Q: What does ML-DFT-HSE06 give for the (01-11) surface of Ba3Lu2IrO9 in P-3m1 (from the bulk band edges)?
A: The ionization potential is 4.96 eV.

Task: estimate the ML-r2SCAN+rVV10 result for amorphous B86Si14 oxynitride with 7% N (remark: a learned potential made the glass).
Answer: density 2.05 g/cm³

Q: What does ML-DFT-r2SCAN give for YTi2Ru3 in Pmna?
A: The predicted band gap is 0.00 eV.

Q: What does ML-DFT-r2SCAN give for N₃WY in P6₂22, #180?
A: The bulk modulus is 136 GPa.